Rough figures, taken from calculations and perturbed at random.

We consider a solid solution of sodium in titanium at a temperature of 800 K, for which the approximate r2SCAN segregation free energy at grain boundaries (ΔF_seg) is -0.25 eV.
This section concerns Pb dissolved in Co (hcp) at 850 K, whose segregation free energy at grain boundaries (ΔF_seg) in approximate r2SCAN is about -0.86 eV.
The table lists the approximate r2SCAN segregation free energy at grain boundaries (ΔF_seg) for a solid solution of magnesium in cobalt at a temperature of 400 K as -0.6 eV.
In the approximate r2SCAN description of a solid solution of hydrogen in ruthenium at a temperature of 850 K, the segregation free energy at grain boundaries (ΔF_seg) is about -0.4 eV.
The value we adopt for the approximate r2SCAN segregation free energy at grain boundaries (ΔF_seg) of Mn in Al at 900 K is -0.15 eV.
